Estimated by a model fitted to DFT

We ran estimated HSE06 on an extra Mn atom between lattice sites directly beside Te on the O sublattice in zircon, ZrSiO4 and found that its E_B (neutral) is 0.55 eV.
We ran ML-HSE06 on the Si_Zn-H_i pair in zinc-blende ZnSe and found that its binding energy when E_F lies at mid-gap is 0.6 eV.
When Al migration by the interstitial mechanism in ZnS in F-43m (zinc-blende, charge +1) is calculated with surrogate r2SCAN, the migration barrier is 1.1 eV.
We ran estimated HSE06 on an interstitial F atom and the Cu_Ga substitutional defect side by side in wurtzite GaN (remark: shallow levels aren't counted) and found that its E(-2/-3) − E_VBM is 2.47 eV.
We ran surrogate HSE06 on In on a lattice site paired with vanadium at an interstitial site in germanium and found that its binding energy (positive if they attract) (between neutral defects) is 1.2 eV.
When a single Cd atom replacing Zr and the H interstitial on neighbouring sites in HfZrO4 in Pc (an ordered alloy) is calculated with estimated HSE06, the energy gain upon Cd_Zr(0) + H_i(+1) → Cd_Zr–H_i(+1) is 0.44 eV.
When the O monovacancy adjacent to Ni substituting for Zn in wurtzite ZnO is calculated with estimated HSE06 (remark: shallow levels aren't counted), the +2/0 level relative to the VBM is 1.73 eV.
When F on N's site next to Nb on B's site in h-BN in P63/mmc is calculated with surrogate HSE06 (remark: shallow levels aren't counted), the E(-1/-2) − E_VBM is 5.13 eV.
We ran ML-HSE06 on the first-neighbour pair formed by the N_Te substitutional defect and Si at a site normally held by Zn in zinc-blende ZnTe (remark: shallow levels aren't counted) and found that its thermodynamic charge transition level (+1/-1) from the valence band is 1.44 eV.
When Mo in interstitial configuration with charge +1 in ZrO2 (monoclinic) is calculated with estimated r2SCAN, the long-range migration barrier is 2.82 eV.
When the Mg_Si-Zn_Si complex in α-quartz SiO2 is calculated with ML-estimated HSE06, the complex binding energy with E_F at the valence band's top is 1.23 eV.
We ran ML-estimated r2SCAN on S_N + V_N complex, q = +4 in Si2N2O in Cmc21 (orthorhombic) and found that its migration barrier is 3.39 eV.
We ran ML-r2SCAN on the 0 state of Co in interstitial configuration in bixbyite Sc2O3 and found that its hopping barrier for long-range diffusion is 0.73 eV.
We ran ML-HSE06 on Ga migration by the vacancy mechanism in Si in Fd-3m (diamond-cubic, on Si's site, paired with a vacancy of Si, charge -2) and found that its rate-limiting migration barrier is 1.24 eV.
When Fe_Hf + V_Hf complex carrying total charge 0 in HfO2 (monoclinic) is calculated with estimated r2SCAN, the long-range migration barrier is 3.25 eV.
We ran surrogate HSE06 on Lu on Ga's site next to interstitial Ni in monoclinic Ga2O3 and found that its binding energy in the neutral charge state is 0.15 eV.
We ran estimated HSE06 on a complex of substitutional Ca on the In site and the V_In defect at nearest-neighbour separation in bixbyite In2O3 (remark: shallow levels aren't counted) and found that its E(+2/+1) − E_VBM is 0.38 eV.
When a complex of a silicon atom occupying an aluminum site and a beryllium atom at an interstitial site in wurtzite AlN in P63mc is calculated with ML-HSE06 (remark: shallow levels aren't counted), the transition level for +3/+1 relative to the VBM is 3.09 eV.
When copper replacing a germanium atom next to substitutional oxygen on the germanium sublattice in rutile GeO2 is calculated with estimated HSE06, the binding energy (positive if they attract) (Cu_Ge(-1) + O_Ge(0) → Cu_Ge–O_Ge(-1)) is 1.93 eV.
We ran ML-r2SCAN on Ti_B bound to a nearest-neighbour B vacancy with charge -2 in BAs (zinc-blende) and found that its migration barrier is 3.69 eV.
When As on the Si sublattice adjacent to one Sr atom in place of a host C atom in 4H-SiC is calculated with ML-estimated HSE06 (remark: shallow levels aren't counted), the 0/-1 thermodynamic level (from VBM) is 1.89 eV.
When the nearest-neighbour pair of Hf substituting for Ga and substitutional Ti on the Ga site in InGaZnO4 in P2/m (an ordered alloy) is calculated with surrogate HSE06, the binding energy (positive if they attract) (Hf_Ga(+1) + Ti_Ga(+1) → Hf_Ga–Ti_Ga(+2)) is -0.14 eV.
When Ba substituting for Al directly beside Ge on the Al sublattice in alpha-Al2O3 in R-3c is calculated with ML-HSE06, the binding energy (positive if they attract) (between neutral defects) is 5.22 eV.
When the Cl_O-S_O pair in bixbyite Y2O3 is calculated with ML-predicted HSE06 (remark: shallow levels aren't counted), the thermodynamic +3/+1 level above the valence band is 1.61 eV.